All values below are estimates from a machine-learned model of what the named method would give, not calculations or measurements. Some random noise has been added.

For LaScO3(100) (orthorhombic perovskite structure) covered first with 12.0 atoms/nm² of S and then with Rh(001) (remark: not checked against measurements), the separation energy per unit area (after relaxation, impurity kept on the side that minimizes the energy) expected from estimated r2SCAN is 0.0 J/m2.
Note on Cr(110)/KCl(110) (rock salt structure) with B at 0.33 monolayer coverage between film and substrate (remark: not checked against measurements): separation energy per unit area (after relaxation, impurity kept on the side that minimizes the energy) with estimated r2SCAN is about 0.5 J/m2.
For the TiN(001)/MnP-type NiGe(210) junction incorporating 1/3 ML of N (remark: not checked against measurements), the impurity-modified work of separation expected from estimated r2SCAN is 0.5 J/m2.
Going by estimated r2SCAN+rVV10, the work of separation (relaxed separated slabs minus the joined interface, per unit area, with the impurity on its preferred side) for Pt(111) on fluorite-type CeO2(111) with 2.2 atoms of F per square nanometre trapped beneath the film (remark: this method failed a lab check: a work of adhesion's change between two substrates) should be 1.3 J/m².
The interfacial work of separation (both surfaces relaxed, impurity retained by the one that binds it more strongly) for ε-TaN-type TaN(10-11) covered first with 9.0 atoms of O per square nanometre and then with Os(0001) (remark: not checked against measurements), according to estimated r2SCAN, is 0.4 J/m2.
For Au(111) in contact with rhombohedral trifluoride-type AlF3(11-20) across an interface containing 10.8 atoms of S per square nanometre (remark: not checked against measurements), the estimated r2SCAN interfacial work of separation is 0.0 J/m2.
System: Ni(111) on RuO2(110) (rutile structure) with 1.0e15 C atoms per square centimetre trapped beneath the film (remark: not checked against measurements); functional: estimated r2SCAN; work of separation (relaxed, with the impurity staying on whichever surface gives the lower energy): 1.74 J/m².
The table lists the estimated r2SCAN work of separation (relaxed, with the impurity staying on whichever surface gives the lower energy) for Tl(0001) in contact with KBr(001) (rock salt structure) across an interface containing 7.0 atoms/nm² of Cl (remark: not checked against measurements) as 0.2 J/m2.
The table lists the estimated r2SCAN+rVV10 relaxed separation work for the interface between Mo(110) and Mo-ended Mo2B(001) (CuAl2 structure) containing a sheet density of 1.1e15 Mg atoms per cm² (remark: this method has passed no lab check, and failed one on pairs that react) as 3.25 J/m2.
The short answer is that the estimated r2SCAN+rVV10 relaxed interfacial work of separation for the TiN(001)/polar orthorhombic hafnia-type ZrO2(210) interface after the addition of 7.8 atoms of C per square nanometre (remark: this method failed a lab check: a work of adhesion's change between two substrates) is about 0.8 J/m2.
